{"formula": "Cs6Ti3Be2Sn6Se14", "sg": "R3m, No. 160", "xc": "ML-r2SCAN and r2SCAN+rVV10", "highest longitudinal-optic (LO) polar mode frequency [cm^-1]": 520}
{"formula": "V2CrB6", "sg": "C2/c, No. 15", "xc": "ML-r2SCAN meta-GGA", "interband contribution to ε_2 at 1 eV": 42.4}
{"formula": "Lu2Y3ScTe6", "sg": "C2/m", "xc": "ML-r2SCAN+rVV10", "reflectance (λ = 550 nm) [%]": 22.9}
{"formula": "chalcopyrite ZnSnSb2 (110) contacted by hexagonal C (0001)", "xc": "ML-r2SCAN+rVV10 with HSE06 band edges", "remark": "this method failed a lab check", "barrier height Φ_Bp [eV]": 0.07}
{"formula": "Cu2CoSiTe4", "sg": "I-42m, No. 121", "case": "300 K", "xc": "ML-r2SCAN meta-GGA", "phonon frequency below which 90% of the heat is carried [cm^-1]": 73.8}
{"formula": "C6H16Cl6N4O4Re", "sg": "P-1, No. 2", "xc": "ML-r2SCAN+rVV10 and r2SCAN", "total IR intensity [km/mol]": 19500}
{"formula": "Sr2TiNF11", "sg": "C222", "xc": "ML-r2SCAN shifted to the HSE06 gap", "direct-transition absorption onset at α = 10 × 10⁴ cm⁻¹ [eV]": 6.20}
{"formula": "a-Ta2O5–Nb2O5–ZrO2 (38.8 mol% Ta2O5, 26.4 mol% Nb2O5, 34.7 mol% ZrO2)", "xc": "ML-r2SCAN+rVV10", "remark": "a learned potential made the glass", "average bond distance [Å]": 1.999}
{"formula": "Sr2PbS3", "sg": "Immm, No. 71", "xc": "ML-r2SCAN+rVV10", "electron effective mass along the c axis [m0]": 4.2}
{"formula": "Mn3V2B12Mo3W2", "sg": "Amm2, No. 38", "xc": "ML-r2SCAN meta-GGA", "ρλ along the most favorable axis [×10⁻¹⁶ Ω m²]": 11.9}
{"formula": "amorphous Al60Ti17Sr14Hf9 oxide", "xc": "ML-r2SCAN+rVV10", "remark": "a learned potential made the glass", "average bond distance [Å]": 2.019}
{"formula": "Pb3(PO4)2", "sg": "C2/c", "xc": "ML-r2SCANh", "estimated direct gap E_g^dir [eV]": 4.84}
{"formula": "F-43m InAs(110) on F-43m GaAs(100)", "xc": "ML-r2SCAN+rVV10", "interfacial dipole [eV]": -0.35}
{"formula": "Li2BiTa2O7", "sg": "P4_2/mnm, No. 136", "xc": "ML-r2SCAN meta-GGA", "σ_abs/V for a small spherical nanoparticle in water at λ = 700–1350 nm [μm²/μm³]": 12.4}
{"formula": "V10Ge6B", "sg": "P-31m, No. 162", "xc": "ML-r2SCAN meta-GGA", "abs((N_↑ − N_↓)/(N_↑ + N_↓)) at E_F [%]": 0.7}
{"formula": "Ba2Co3InGa4", "sg": "P-4m2, No. 115", "xc": "ML-r2SCAN meta-GGA", "C12 [GPa]": 24}
{"formula": "Ba2PtZn2Al", "sg": "Ibam, No. 72", "xc": "ML-r2SCAN meta-GGA", "interband contribution to ε_2 at 5 eV": 3.96}
{"formula": "CaYS", "sg": "I4/mmm, No. 139", "xc": "ML-r2SCAN+rVV10", "average speed of sound [km s⁻¹]": 3.51}
{"formula": "ZnZrTi", "sg": "P4/nmm, No. 129", "xc": "ML-r2SCAN meta-GGA", "E_coh [eV atom⁻¹]": 4.09}
{"formula": "Ca2AlCu4Sn2Pt", "sg": "R3m, No. 160", "xc": "ML-r2SCAN meta-GGA", "interband contribution to ε_2 at 1 eV": 27.7}
{"formula": "KCuHgF6", "sg": "P312, No. 149", "xc": "ML-r2SCAN shifted to the HSE06 gap", "direct-transition absorption onset at α = 10 × 10⁴ cm⁻¹ [eV]": 3.83}
{"formula": "C12H14N4O6", "sg": "P-1, No. 2", "xc": "ML-r2SCAN + SOC", "r2SCAN E_g w/ SOC [eV]": 3.05}
{"formula": "Ba14Te21PdS2", "sg": "Cc", "case": "at 300 K", "xc": "ML-r2SCAN+rVV10", "median phonon group velocity (heat-carrying modes) [km s⁻¹]": 1.38}
{"formula": "BiHfF10", "sg": "P-1", "xc": "ML-HSE06 hybrid DFT", "below-gap reflectance": 0.0434}